Learned estimates of DFT results for real and hypothetical materials:

crystal & symmetry & functional & result \\
\hline
rhombohedral Pb₄Ta₂WO₁₂ & R3m, #160 & ML-DFT-r2SCAN & clamped-ion dielectric permittivity ε(∞) 5.82 \\
monoclinic Ag₂CdSiSe₂S₂ & C2, #5 & ML-DFT-r2SCAN & r2SCAN electronic dielectric constant 6.44 \\